Properties predicted by machine learning for real and hypothetical materials.

InV4Pt3 (P63/mmc) by ML-DFT (r2SCAN) => vibrational free energy at 600 K -156 meV per atom